Approximate values from a learned model for real and hypothetical materials (not calculations).

| Formula | Theory | Remark | Result |
|---|---|---|---|
| BaBr2(001) [Pnma] covered by Te2O5(001) [P21] | ML-r2SCAN+rVV10 with HSE06 band edges | - | ΔEv (Te2O5 relative to BaBr2) -1.4 eV |
| LuN(100) [Fm-3m] covered by CdS(0001)A [P63mc] | ML-r2SCAN+rVV10 with HSE06 band edges | - | ΔEv (CdS relative to LuN) -1.2 eV |
| AlN(11-20) [P63mc] covered by CaO(100) [Fm-3m] | ML-r2SCAN+rVV10 with HSE06 band edges | - | ΔEv (CaO relative to AlN) -1.1 eV |
| SiO2(10-10) [P3221] covered by BaTiO3(110) [P4mm] | ML-r2SCAN+rVV10 with HSE06 band edges | - | ΔEv (BaTiO3 relative to SiO2) 1.5 eV |
| ZnSnSb2(110) [I-42d] covered by TiPtGe(110) [F-43m] | ML-r2SCAN+rVV10 with HSE06 band edges | - | ΔEv (TiPtGe relative to ZnSnSb2) -0.1 eV |
| Pnma NdRhO3(100) on P63mc ZnS(10-10) [4H polytype] | ML-r2SCAN+rVV10 with HSE06 band edges | 4f levels left out | ΔEv (NdRhO3 relative to ZnS) 0.3 eV |
| ScNiBi(110) [F-43m] covered by K2S(110) [Fm-3m], fit 2 | ML-r2SCAN+rVV10 with HSE06 band edges | - | ΔEv (K2S relative to ScNiBi) -3.4 eV |
| ZrSiO4(100) [I41/amd] covered by Dy2O3(110) [Ia-3] | ML-r2SCAN+rVV10 with HSE06 band edges | 4f levels left out | ΔEv (Dy2O3 relative to ZrSiO4) 1.0 eV |
| Fm-3m MgO(100) on P-3m1 Pd3P2S8(0001) | ML-r2SCAN+rVV10 with HSE06 band edges | - | ΔEv (MgO relative to Pd3P2S8) 0.7 eV |
| SrTe(100) [Fm-3m] covered by GeSb2Te4(0001) [R-3m] | ML-r2SCAN+rVV10 with HSE06 band edges | - | ΔEv (GeSb2Te4 relative to SrTe) 0.2 eV |
| C2/m Y2Si2O7(110) on F-43m GaAs(111)B | ML-r2SCAN+rVV10 with HSE06 band edges | - | ΔEv (Y2Si2O7 relative to GaAs) -3.7 eV |
| BaTiO3(11-20) [R3m] covered by PrOBr(001) [P4/nmm], fit 2 | ML-r2SCAN+rVV10 with HSE06 band edges | 4f levels left out | ΔEv (PrOBr relative to BaTiO3) -0.4 eV |
| ScPtSb(110) [F-43m] covered by CaF2(110) [Fm-3m] | ML-r2SCAN+rVV10 with HSE06 band edges | - | ΔEv (CaF2 relative to ScPtSb) -6.8 eV |
| CuInS2(110) [I-42d] covered by Cs2TeCl6(110) [Fm-3m] | ML-r2SCAN+rVV10 with HSE06 band edges | - | ΔEv (Cs2TeCl6 relative to CuInS2) -2.1 eV |
| Fm-3m RbCl(100) on P63/mmc MoTe2(0001), fit 2 | ML-r2SCAN+rVV10 with HSE06 band edges | - | ΔEv (RbCl relative to MoTe2) -2.1 eV |
| Hf2N2S(0001) [P-3m1] covered by SiO2(100) [P41212] | ML-r2SCAN+rVV10 with HSE06 band edges | - | ΔEv (SiO2 relative to Hf2N2S) -2.9 eV |